Surrogate-model predictions

ferroelectric orthorhombic HfO2, Be_Hf-Ta_Hf complex by ML-estimated HSE06 -> binding energy of the 0 complex 0.5 eV
wurtzite GaN (space group P63mc), Fe on the Ga sublattice next to the Te_N substitutional defect by ML-predicted HSE06 -> binding energy of the +2 complex 0.86 eV